Estimated by a model fitted to DFT

Calculations on an Al(111)/cubic CuI(110) junction with surrogate r²SCAN+rVV10 (remark: this method failed a lab check: work of separation) yield a work of separation W_sep of 0.7 J/m2. With surrogate r²SCAN+rVV10, we obtain for an Y5Ge3(10-10)/NbRuSb(110) junction (remark: this method failed a lab check: work of separation) a work of separation W_sep of 2.8 J/m2.